Surrogate-model predictions

{"compound": "cubic CoSi(100)/hexagonal ScB2(10-11) interface", "method": "ML-estimated r2SCAN+rVV10", "work of separation W_sep [J/m^2]": 3.16}
{"compound": "fcc Co(100)/orthorhombic ZnSb(010) interface", "method": "ML-estimated r2SCAN+rVV10", "remark": "this method failed a lab check: work of separation", "work of separation W_sep [J/m^2]": 2.29}
{"compound": "orthorhombic SrHfO3(001)/cubic ZnGa2O4(110) interface", "method": "ML-estimated r2SCAN+rVV10", "work of separation W_sep [J/m^2]": 2.74}
{"compound": "tetragonal TaO2(100)/rhombohedral BiI3(0001) interface", "method": "ML-estimated r2SCAN+rVV10", "remark": "this method failed a lab check: work of separation", "work of separation W_sep [J/m^2]": 0.22}
{"compound": "hexagonal Zr(10-11)/cubic PbSe(110) interface", "method": "ML-estimated r2SCAN+rVV10", "remark": "this method failed a lab check: work of separation", "work of separation W_sep [J/m^2]": 2.32}
{"compound": "hexagonal Ta2GaC(0001)/loellingite FeAs2(001) interface", "method": "ML-estimated r2SCAN+rVV10", "remark": "this method failed a lab check: work of separation", "work of separation W_sep [J/m^2]": 4.3}
{"compound": "cubic TmMg(110)/hexagonal NbN(10-10) interface", "method": "ML-estimated r2SCAN+rVV10", "work of separation W_sep [J/m^2]": 3.26}
{"compound": "cubic GaAs(110)/orthorhombic SrHfO3(010) interface", "method": "ML-estimated r2SCAN+rVV10", "work of separation W_sep [J/m^2]": 0.85}